Machine-learning estimates for possibly hypothetical materials (not calculations):

orthorhombic Bi3AgBa2 in Pmm2, No. 25 by ML-r2SCAN+rVV10 → interband ε_2 at 0.5 eV 16.4
hexagonal Pt10Sn2Cu2Zn9Ca8 in P-6m2, No. 187 by ML-r2SCAN meta-GGA → interband ε_2 at 0.5 eV 82
tetragonal Au3CoZnAl4Y3Sr2 in I4/mmm, No. 139 by ML-r2SCAN meta-GGA → interband ε_2 at 0.5 eV 55
Y2NiCuSi2 in Pmm2 by ML-r2SCAN meta-GGA → interband ε_2 at 0.5 eV 51